Surrogate-model predictions

The nearest-neighbour configuration of the H_i defect and Mg on the Si sublattice in hafnon (HfSiO4) was studied in estimated HSE06 (remark: shallow levels aren't counted), where its distance of the 0/-1 level below the conduction band equals 6.01 eV.
Within ML-predicted HSE06, Fe substituting for Ga with Al on the Ga sublattice as its nearest neighbour in beta-Ga2O3 [C2/m] is found to have a Fermi-level-dependent binding energy at mid-gap of 0 eV.
The nearest-neighbour pair of I substituting for O and interstitial Be in sinoite (Si2N2O) was studied in estimated HSE06, where its binding energy (positive if they attract) (I_O(+1) + Be_i(+2) → I_O–Be_i(+3)) equals -0.99 eV.
Within surrogate HSE06, Zr substituting for B beside Si replacing a B atom in cubic BAs [F-43m] is found to have an energy released by the reaction Si_B(+1) + Zr_B(+1) + 2 e⁻ → Si_B–Zr_B(0) of -0.18 eV.
Within ML-predicted HSE06, the Be_Ti-Hf_Sr pair in tetragonal SrTiO3 [I4/mcm] is found to have a binding energy for all-neutral constituents of 5.2 eV.
Re on the Mo sublattice next to F on the S sublattice in 2H-MoS2 [P63/mmc] was studied in ML-HSE06, where its binding energy of the +1 complex equals -0.08 eV.
Ba substituting for Hf and the P-on-O substitution on neighbouring sites in monoclinic HfO2 [P21/c] was studied in ML-predicted HSE06, where its complex binding energy, Ba_Hf(-2) + P_O(+1) → Ba_Hf–P_O(-1) equals 1.73 eV.
The Sb-on-Ca substitution with a vacancy left by a missing F atom as its nearest neighbour in CaF2 [Fm-3m] was studied in ML-estimated HSE06 (remark: shallow levels aren't counted), where its energy of the -1/-2 transition above the valence band top equals 7.87 eV.
Cl hopping via vacancies in La2O3 [P-3m1] (hexagonal, on O's site, paired with a vacancy of O, charge +3) was studied in ML-predicted HSE06, where its rate-limiting migration barrier equals 1.37 eV.
Within ML-HSE06, a nearest-neighbor pair of I at an O site and substitutional Ca on the Zr sublattice in baddeleyite (ZrO2) is found to have a reaction energy gain for Ca_Zr(-2) + I_O(+1) → Ca_Zr–I_O(-1) of 1.01 eV.
A La atom occupying a Be site paired with a vacancy on the O site in bromellite (BeO) was studied in estimated HSE06, where its binding energy (positive if they attract) (between neutral defects) equals 4.52 eV.
Within surrogate HSE06, a nearest-neighbor pair of Be at an In site and Al at an In site in bixbyite In2O3 is found to have a binding energy of the +1 complex of 0.29 eV.
Ge on Ga's site next to interstitial Cr in wurtzite GaN [P63mc] was studied in ML-HSE06, where its binding energy (positive if they attract) (Ge_Ga(+1) + Cr_i(+1) → Ge_Ga–Cr_i(+2)) equals -0.46 eV.
Within ML-predicted HSE06, a nearest-neighbor pair of a Pd_Si substitution and As in place of one Si atom in diamond cubic Si [Fd-3m] is found to have a pair binding energy for a Fermi level at the conduction band's bottom of 0.89 eV.
N on interstitial sites, q = -1 in HfZrO4 (ordered ferroelectric) was studied in ML-predicted HSE06, where its diffusion barrier equals 1.2 eV.
Sn in place of one Zn atom beside Ga at a Te site in zinc-blende ZnTe was studied in surrogate HSE06, where its binding energy of the pair in charge state +1 equals 1.24 eV.
A single N vacancy as a nearest neighbour of Ta on the Al sublattice in wurtzite AlN was studied in surrogate HSE06, where its fixed-charge binding energy for Ta_Al(+2) + v_N(+1) → Ta_Al–v_N(+3) equals -0.92 eV.
Within estimated HSE06, a single S atom replacing O and substitutional Ba on the Ga site side by side in crystalline InGaZnO4, with Ga and Zn ordered in rows is found to have a binding energy of the neutral pair of 0.65 eV.
Cl at a site normally held by C directly beside a single H interstitial in diamond (C) was studied in estimated HSE06 (remark: shallow levels aren't counted), where its E_C − ε(0/-1) equals 0.23 eV.
Within ML-r2SCAN, the P_O–V_O complex with charge -1 in SiO2 [P3221] (α-quartz) is found to have an energy barrier for diffusion (excluding formation) of 4.73 eV.
Within estimated HSE06, a nearest-neighbor pair of a W atom occupying a C site and O on the Si site in 3C-SiC is found to have a pair binding energy at total charge 0 of 2.82 eV.
A V_Ge vacancy next to a beryllium atom at an interstitial site in α-Ge was studied in ML-predicted HSE06, where its binding energy when E_F lies at the conduction band's bottom equals 2.36 eV.
Within ML-HSE06, a zinc atom occupying an indium site paired with an extra, interstitial sodium atom in zinc-blende InP [F-43m] is found to have a reaction energy gain for Zn_In(-1) + Na_i(+1) → Zn_In–Na_i(0) of 0.44 eV.
Within ML-predicted r2SCAN, Si_As with a neighbouring V_As in the +2 charge state in GaAs (zinc-blende) is found to have a migration energy of 2.18 eV.
Within ML-HSE06, the C_O-V_O pair in cubic Y2O3 [Ia-3] is found to have a binding energy (attraction positive) for C_O(-1) + v_O(+1) → C_O–v_O(0) of 1.32 eV.
O on the N site paired with a N vacancy in charge state +4 in β-Si3N4 was studied in surrogate r2SCAN, where its rate-limiting migration barrier equals 3.28 eV.
Vacancy-assisted In on Ge sites (with V_Ge) in the -5 charge state in rutile GeO2 was studied in ML-r2SCAN, where its rate-limiting migration barrier equals 2.63 eV.
Within ML-estimated HSE06, interstitial K paired with a single H interstitial at nearest-neighbour distance in zinc-blende ZnSe (remark: shallow levels aren't counted) is found to have a position of the +2/0 level above the VBM of 1.24 eV.
One Li atom in an interstitial position with Ta on the In sublattice as its nearest neighbour in In0.5Ga0.5As, with In and Ga in alternate (001) planes (the real alloy is mostly random) was studied in surrogate HSE06, where its binding energy (positive if they attract) (Fermi level at the valence band's top) equals -0.59 eV.
A complex of Zn occupying one Al site and the N interstitial at nearest-neighbour separation in theta-Al2O3 was studied in ML-HSE06, where its reaction energy gain for Zn_Al(0) + N_i(+1) → Zn_Al–N_i(+1) equals 1.37 eV.
Interstitial Sb atoms [-1] in LaAlO3 (rhombohedral) was studied in ML-r2SCAN, where its diffusion barrier equals 0.9 eV.
Nb on the Zn sublattice next to La substituting for Zn in wurtzite ZnO [P63mc] was studied in ML-HSE06, where its binding energy of the neutral pair equals -0.2 eV.